Values estimated by a neural network for materials that may not exist (not calculations)

[ML-r2SCAN+rVV10] melt-quenched amorphous Al15.4Si11.5Hf9O64.1 (remark: a learned potential made the glass): Young's modulus of elasticity = 113 GPa
[ML-r2SCAN+rVV10] melt-quenched amorphous indium-germanium-sulfur (7 at.% In, 45 at.% Ge and 48 at.% S) (remark: a learned potential made the glass): Young's modulus of elasticity = 40.5 GPa
[ML-r2SCAN+rVV10] melt-quenched amorphous W23.3Ti2.3O74.4 (remark: a learned potential made the glass): Young's modulus of elasticity = 40.8 GPa
[ML-r2SCAN+rVV10] melt-quenched amorphous Zr26.6In4.4Nb2.7O66.4 (remark: a learned potential made the glass): Young's modulus of elasticity = 132 GPa